ML-r2SCAN + SOC gives Ag2LiSbBr6 (R3, no. 146) a r2SCAN gap with the coupling of 2.4 eV.
ML-r2SCAN + SOC predicts that SrAg2GeTe3S (P1) has a r2SCAN gap with the coupling of 0.2 eV.
ML-r2SCAN + SOC gives LaK3Sb2O8 (P-3m1, no. 164) a r2SCAN gap with the coupling of 3.8 eV.
ML-r2SCAN + SOC gives NiIn2S4 (nickel indium sulfide) (P4_122, no. 91) a r2SCAN gap with the coupling of 1.1 eV.